ML-r2SCAN predicts that amorphous SiO2/HfO2 with an oxide layer of Tl (remark: a learned potential made the glass; this method failed a lab check; the HfO2 is largely crystalline) has a threshold shift of -1.157 V. ML-r2SCAN gives the amorphous SiO2/HfO2 interface modified by an oxide layer of 50 at.% Ce and 50 at.% Sc on a cation basis (remark: a learned potential made the glass; this method failed a lab check; the HfO2 is largely crystalline) a threshold shift of -0.382 V.